Surrogate-model predictions

At the surrogate HSE06 level, Sb_Ga–Se_As in zinc blende AsGa (F-43m) (remark: shallow levels aren't counted) shows a (3+/+) level relative to the valence band maximum of 0.81 eV.